Approximate values: calculated results with some random noise added.

The approximate r2SCAN data give the diffusion activation energy Q for diffusion of gold-site tungsten via gold vacancies in fcc gold as 1.79 eV.
The approximate r2SCAN result for the diffusion activation energy Q of diffusion of cobalt-site tungsten via cobalt vacancies in hcp cobalt metal is about 2.5 eV.
For the diffusion activation energy Q of diffusion of rhodium-site zinc via rhodium vacancies in fcc elemental rhodium, approximate r2SCAN yields about 3.25 eV.
The approximate r2SCAN prediction for the diffusion activation energy Q of Al migration by the vacancy mechanism in Ta (Im-3m, bcc, on Ta's site, paired with a vacancy of Ta) is 3.52 eV.
For diffusion of silver-site vanadium via silver vacancies in fcc metallic silver, the diffusion activation energy Q expected from approximate r2SCAN is about 1.47 eV.
For the diffusion activation energy Q for Mo migration by the vacancy mechanism in Nb (Im-3m, bcc, on Nb's site, paired with a vacancy of Nb), the approximate r2SCAN value is 3.58 eV.
Note on Zn migration by the vacancy mechanism in Pt (Fm-3m, fcc, on Pt's site, paired with a vacancy of Pt): diffusion activation energy Q with approximate r2SCAN is 1.94 eV.
For diffusion of platinum-site silver via platinum vacancies in fcc platinum, the approximate r2SCAN diffusion activation energy Q is about 1.33 eV.
The entry for Mo migration by the vacancy mechanism in Pt (Fm-3m, fcc, on Pt's site, paired with a vacancy of Pt) records the approximate r2SCAN diffusion activation energy Q as about 3.58 eV.
Entry for Ag migration by the vacancy mechanism in W (Im-3m, bcc, on W's site, paired with a vacancy of W): approximate r2SCAN diffusion activation energy Q = 4.66 eV.
Approximate r2SCAN diffusion activation energy Q for Si migration by the vacancy mechanism in Ti (P63/mmc, hcp, on Ti's site, paired with a vacancy of Ti): 3.34 eV.
Evaluating the diffusion activation energy Q for diffusion of tungsten-site ruthenium via tungsten vacancies in bcc wolfram with approximate r2SCAN gives 4.48 eV.
